Estimates, from a fitted model

For each compound: ML-estimated band gap E_g [eV]; ML-estimated bulk modulus K [gigapascals]; ML-estimated thermal conductivity κ [W/m·K]; ML-estimated average atomic volume [Å³ per atom]
Ir₆Al₂Mg₃S₁₅: 1.6, 110, 4.93, 17.73
Cu₈GeS₁.₈O₄.₂: 1.6, 90, 1.08, 13.03
monoclinic Ta₂PtSe₂.₈S₄.₂ (C2/m): 0.8, 51, 6.0, 20.3
ReCdCl₄: 2.6, 23, 1.60, 24.9
ErCd2AgTe4: 1.1, 38, 0.73, 30.8
Ta3CuO8: 2.2, 200, 2.85, 11.45
Na₀.₉Li₀.₁Ti₂BiO₆: 3.3, 110, 1.58, 11.97
WRb₃O₄F: 5.0, 30, 0.84, 20.1
Sr₀.₀₅Ba₂.₉₅Se₂Br₂O₆: 4.4, 38, 1.17, 20.9
Rb₂GeTeO₆: 4.1, 63, 2.56, 15.36
orthorhombic AlH₅CI₂.₂₉Br₀.₇₁N₂ (Amm2): 3.1, 10, 1.10, 19.60
ErCeSe₃: 1.1, 72, 0.94, 25.9
Na₂SrSn₀.₉Ge₀.₁S₄: 3.2, 31, 1.28, 24.1
K₂AsOsS₇: 1.7, 18, 1.42, 24.9
Al0.05GaBi0.95TeO6: 3.5, 150, 4.09, 12.62
Na3YI6: 3.9, 12, 0.61, 38.8